Estimated by a model fitted to DFT

Q: What does ML-estimated HSE06 give for Ta at a site normally held by Sn adjacent to one C atom in place of a host O atom in rutile SnO2 [P42/mnm]?
A: The binding energy at E_F = the valence band's top is -1.66 eV.